MgLaPTe (R3m) by ML-r2SCAN and r2SCAN+rVV10 -> high-frequency polarizability α_∞ 19.5 Å³ per formula unit